Estimates, from a fitted model

For each compound: ML-estimated melting point T_m [K]; ML-estimated volume per atom [Å³]; ML-estimated bulk modulus K [GPa]
Lu0.85Sc0.15Cl3: 1074 29 21
Al3V5: 1734 14.4 140
Eu2Sn: 1535 35 31
K3TbI6: 898 44 11
Mg4Sb2O9: 2128 10.8 150
KYSe2: 1719 29 40
Lu2Zn: 1324 24 62
CsRb0.24Pb0.76F2.9: 866 23 26
rhodium monoxide: 1596 10.9 230
Ga3Sb4: 777 28 53
Ho3Sb4Pt4: 1817 22 130
tetragonal Ce2Pt2Sn (space group P4/mbm): 1754 24 90
ZnO4 (space group C2/c): 665 12.3 49
tellurium tetrabromide: 451 35 10
Li3FeSb2: 1000 18.8 41
GdDy: 1508 32 40
Cr2Si2O7: 2004 10.2 160
Li2CdGeTe4: 879 30 30
O0.6K1.4: 986 24 29
CH18K2N10Y2: 678 10.6 27
Al3Ru2: 1940 13.7 190
SnRu: 1770 18.1 140
ZrI2O: 1159 28 28
Eu3Ga15Bi4Ir: 839 22 60